Throughout this document, values are a machine-learned model's estimates of what the named functional would produce, not calculations or measurements. Some random noise has been added.

Using ML-predicted DFT-r2SCAN, we find that the work of adhesion (energy per area to part the interface into relaxed surfaces, leaving the impurity where the energy is lower) for the tin (100)-on-vanadium nitride (001) (rock salt type) interface carrying B impurities at 9.3e14 cm⁻² (remark: not checked against measurements) is 1.07 J/m2.
The ML-predicted r2SCAN+rVV10 data give the work of adhesion (energy per area to part the interface into relaxed surfaces, leaving the impurity where the energy is lower) for a film of titanium (0001) on calcium fluoride (111) (fluorite type) with 13.5 atoms/nm² of N at the interface (remark: this method failed a lab check: a work of adhesion's change between two substrates) as 0.4 J/m2.
ML-predicted r2SCAN+rVV10 predicts the relaxed work of separation for rhodium (111) on lanthanum aluminate (10-14) (rhombohedral perovskite type) with Si at 9.9 atoms per nm² where the two meet (remark: this method failed a lab check: a work of adhesion's change between two substrates) to be 1.65 J/m2.
Within ML-predicted DFT-r2SCAN, the relaxed work of adhesion for W-terminated tungsten carbide (0001) (tungsten carbide type) coated with zinc (0001), with H at a dose of 7.8e14 cm^-2 at the boundary (remark: not checked against measurements) comes to about 1.6 J/m2.
The ML-predicted DFT-r2SCAN value of the work of adhesion (energy per area to part the interface into relaxed surfaces, leaving the impurity where the energy is lower) for titanium nitride (001) in contact with C-terminated ditungsten carbide (110) (ζ-Fe2N type) across an interface containing N at a dose of 5.0e14 cm^-2 (remark: not checked against measurements) is 1.1 J/m2.
This section concerns copper (001) bonded to VSi-terminated trivanadium silicide (001) (A15 type) with B at 4.6 atoms per nm² in between (remark: this method has passed no lab check, and failed one on pairs that react), whose relaxed film-substrate work of separation in ML-predicted r2SCAN+rVV10 is 4.06 J/m2.
According to ML-predicted DFT-r2SCAN, the relaxed adhesion energy (work per area to split the interface, minimized over which surface keeps the impurity) for the ruthenium aluminide (110)-on-molybdenum monoboride (112) (α-MoB type) interface carrying Cr at 0.25 monolayer coverage (remark: not checked against measurements) equals about 3.6 J/m2.
ML-predicted DFT-r2SCAN relaxed work of adhesion for the thallium (0001)-on-platinum silicide (011) (MnP type) interface carrying 13.7 atoms/nm² of N (remark: not checked against measurements): about 0.0 J/m2.
What does ML-predicted DFT-r2SCAN give for the relaxed interfacial work of separation of zirconium carbide (001) (rock salt type) coated with Al3Sc (111), with N at 0.55 monolayer coverage at the boundary (remark: not checked against measurements)? 0.75 J/m2.
